Surrogate-model predictions

## wurtzite ZnO, silicon on the zinc site next to a nickel atom at an interstitial site
ML-HSE06 results
binding energy evaluated at the valence band's top: -2.15 eV